Values estimated by a neural network (not simulated directly)

Ir in Al at 400 K / ML-r2SCAN meta-GGA / free energy of segregation to grain boundaries: -0.63 eV